# Estimates from a network trained on simulations for possibly hypothetical materials (not calculations)

When amorphous As20Ge9Se71 is calculated with ML-HSE06 (remark: a learned potential made the glass), the predicted electronic band gap ignoring tail states is 2.29 eV.
When Mn2SnGeCl6 (P1) is calculated with ML-r2SCAN, the bulk elastic modulus is 15.4 GPa.